Estimated by a model fitted to DFT

estimated HSE06 run on tetragonal SrTiO3 (I4/mcm), Ag_Ti-Ca_Sr complex finished: binding energy for Ag_Ti(+1) + Ca_Sr(0) → Ag_Ti–Ca_Sr(+1) = 0.08 eV
ML-HSE06 run on monoclinic ZrO2, interstitial O atom in the first coordination shell of the C-on-Zr substitution finished: association energy for C_Zr(0) + O_i(-2) → C_Zr–O_i(-2) = 1.23 eV
estimated HSE06 run on monoclinic HfO2, Be replacing a Hf atom paired with Na substituting for Hf finished: binding energy (positive if they attract) (Be_Hf(-2) + Na_Hf(-1) → Be_Hf–Na_Hf(-3)) = 1.09 eV
surrogate HSE06 run on w-AlN, first-neighbour pair formed by a single Ag atom replacing Al and a single K interstitial finished: neutral complex dissociation energy = 5.46 eV
ML-predicted HSE06 run on cubic Sc2O3 (Ia-3), Be on Sc's site next to Mn on Sc's site finished: fixed-charge binding energy for Be_Sc(+1) + Mn_Sc(+1) → Be_Sc–Mn_Sc(+2) = 0.6 eV
ML-estimated HSE06 run on β-Ga2O3, B_Ga substitution next to Ti on the Ga site finished: fixed-charge binding energy (q = 0) = 0.14 eV
ML-estimated HSE06 run on zinc-blende SiGe (F-43m), N interstitial immediately neighbouring a single Ag atom replacing Ge, an ordered alloy finished: binding energy (positive if they attract) (Ag_Ge(0) + N_i(0) → Ag_Ge–N_i(0)) = 1.04 eV
estimated HSE06 run on anatase TiO2 (I41/amd), 1NN complex of interstitial C with one Cr atom in an interstitial position finished: binding energy for all-neutral constituents = 1.23 eV
ML-HSE06 run on rhombohedral LaAlO3, nearest-neighbour configuration of Ga on the La sublattice and the Co interstitial finished: binding energy for E_F pinned at mid-gap = 0.94 eV
estimated HSE06 run on wurtzite GaN (P63mc), interstitial N next to interstitial Na finished: binding energy (attraction positive) for N_i(-1) + Na_i(+1) → N_i–Na_i(0) = 1.22 eV
surrogate HSE06 run on 4H-SiC, Ge replacing a Si atom paired with interstitial Na finished: pair binding energy at total charge +1 = 0.09 eV
surrogate HSE06 run on α-Al2O3, Mo-on-Al substitution in the first coordination shell of one Ni atom in place of a host Al atom finished: binding energy of the pair in charge state -2 = 0.27 eV
surrogate HSE06 run on hexagonal La2O3, Ag atom occupying a La site paired with a missing La atom finished: fixed-charge binding energy for Ag_La(-2) + v_La(-1) → Ag_La–v_La(-3) = 0.38 eV
surrogate HSE06 run on 2H-MoS2, Sc substituting for Mo beside O substituting for S finished: binding energy in the neutral charge state = 0.62 eV
ML-predicted HSE06 run on β-Si3N4 (P63/m), Zr-on-Si substitution immediately neighbouring P on the Si sublattice finished: binding energy (positive if they attract) (P_Si(+1) + Zr_Si(0) → P_Si–Zr_Si(+1)) = 0.28 eV
estimated HSE06 run on rutile SnO2, interstitial K next to interstitial Ni finished: complex binding energy with E_F at mid-gap = -0.57 eV
ML-estimated HSE06 run on diamond-cubic Ge (Fd-3m), one Be atom in an interstitial position as a nearest neighbour of one Ge atom in an interstitial position finished: binding energy (positive if they attract) (Be_i(0) + Ge_i(+2) → Be_i–Ge_i(+2)) = 1.25 eV
ML-predicted HSE06 run on diamond cubic Si (Fd-3m), nearest-neighbour pair of one Ga atom in place of a host Si atom and the Pd_Si substitutional defect finished: pair binding energy at total charge +1 = 1.2 eV
ML-predicted HSE06 run on InGaZnO4 (P2/m), Ba substituting for Ga paired with substitutional N on the O sublattice, an ordered alloy finished: association energy for Ba_Ga(0) + N_O(+4) → Ba_Ga–N_O(+4) = 2.33 eV
surrogate HSE06 run on α-quartz SiO2 (P3221), single K atom replacing Si in the first coordination shell of an extra Li atom between lattice sites finished: binding energy of the pair in charge state -2 = 3.24 eV
surrogate HSE06 run on 2H-WSe2 (P63/mmc), 1NN complex of I substituting for Se with a vacant W site finished: binding energy evaluated at the conduction band's bottom = 1.89 eV
estimated DFT-HSE06 run on ceria (cerium(IV) oxide), pair made of Ag on the Ce site and vanadium at an interstitial site finished: pair binding energy for (Ag(Ce)–vanadium(i))′′′ from Ag(Ce)′′′ + vanadium(i)^{×} (isolated defects minus complex) = 0.98 eV
estimated HSE06 run on wurtzite BeO, C-on-O substitution and a single Mg atom replacing Be side by side finished: binding energy for C_O(+3) + Mg_Be(0) → C_O–Mg_Be(+3) = 0.97 eV
surrogate HSE06 run on quartz-type GeO2, nearest-neighbor pair of substitutional P on the Ge sublattice and Cl in place of one O atom finished: binding energy (positive if they attract) (Fermi level at the conduction band's bottom) = 1.53 eV
ML-predicted HSE06 run on rock-salt MgO, Na_Mg-S_O pair finished: binding energy (positive if they attract) (between neutral defects) = 1.09 eV
ML-predicted HSE06 run on Hf0.5Zr0.5O2 in hafnia's polar orthorhombic form, with Hf and Zr in alternate (001) planes, Br_O-Zn_Zr pair finished: charge-conserving binding energy for Br_O(-1) + Zn_Zr(-2) → Br_O–Zn_Zr(-3) = 1.12 eV
surrogate HSE06 run on bixbyite In2O3, Se on O's site next to interstitial O finished: energy gain upon Se_O(0) + O_i(0) → Se_O–O_i(0) = 0.55 eV
estimated HSE06 run on alpha-SnO, gallium in place of one tin atom paired with a chlorine atom at an interstitial site finished: binding energy (attraction positive) for Ga_Sn(-1) + Cl_i(+1) → Ga_Sn–Cl_i(0) = 0.75 eV
estimated HSE06 run on Si2N2O (Cmc21), C_O-K_i complex finished: pair binding energy (C_O(-2) + K_i(+1) → C_O–K_i(-1)) = 2.46 eV
ML-estimated HSE06 run on zinc-blende GaP (F-43m), Si substituting for Ga and one Ti atom in place of a host Ga atom side by side finished: binding energy (positive if they attract) (Si_Ga(+1) + Ti_Ga(+1) → Si_Ga–Ti_Ga(+2)) = -0.31 eV
ML-estimated HSE06 run on cubic diamond (C), complex of the vanadium interstitial and a substitutional tin impurity finished: pair binding energy (energy cost of separating the pair) for Fermi energy at the valence band edge = 0.66 eV
ML-HSE06 run on zinc-blende GaAs, H_i-N_i complex finished: neutral binding energy = 2.58 eV